Estimated by a model fitted to DFT

| Crystal | Symmetry | System | Method | Remark | Result |
|---|---|---|---|---|---|
| wurtzite AlN | - | complex of Mn replacing an Al atom and substitutional Y on the Al sublattice | ML-predicted HSE06 | shallow levels aren't counted | ε(0/-1) − E_V 2.44 eV |
| sinoite (Si2N2O) | - | 1NN complex of the Be_Si substitutional defect with one C atom in place of a host O atom | ML-HSE06 | shallow levels aren't counted | -1/-2 thermodynamic level (from VBM) 3.64 eV |
| bulk 2H-MoS2 | - | single Re atom replacing Mo directly beside an interstitial O atom | surrogate HSE06 | shallow levels aren't counted | transition level above valence band (+1/0) 1.04 eV |
| ZB InP | - | C_P-W_In complex | ML-estimated HSE06 | shallow levels aren't counted | transition level above valence band (+1/0) 1.04 eV |
| zinc-blende ZnS | F-43m | La on Zn's site next to interstitial Li | surrogate HSE06 | shallow levels aren't counted | location of ε(+2/0) above the valence band edge 2.65 eV |
| β-Si3N4 | - | Mn on Si's site next to Zr on Si's site | estimated HSE06 | shallow levels aren't counted | transition level above valence band (0/-1) 2.04 eV |
| monoclinic O2Zr | - | pair made of vanadium in an interstitial position and Ti at the Zr position | estimated HSE | shallow levels aren't counted | (2+/+) thermodynamic transition level above the valence band edge 2.99 eV |
| bixbyite In2O3 | - | S substituting for O in the first coordination shell of a single Mg atom replacing In | ML-estimated HSE06 | shallow levels aren't counted | thermodynamic +5/+3 level above the valence band 1.1 eV |
| monoclinic HfO2 | P21/c | Ba on Hf's site next to interstitial Ni | ML-predicted HSE06 | shallow levels aren't counted | -1/-2 level relative to the VBM 3.72 eV |
| 4H-SiC | - | Au_C substitutional defect as a nearest neighbour of a single Be interstitial | surrogate HSE06 | shallow levels aren't counted | (+2/+1) level measured from the valence band maximum 0.38 eV |
| 2H-WS2 | P63/mmc | P occupying one W site and C substituting for S on neighbouring sites | ML-HSE06 | shallow levels aren't counted | transition level above valence band (-1/-2) 1.34 eV |
| cubic BAs | F-43m | B_As substitution next to a Cl atom at an interstitial site | ML-predicted HSE06 | shallow levels aren't counted | E(+1/0) − E_VBM 0.11 eV |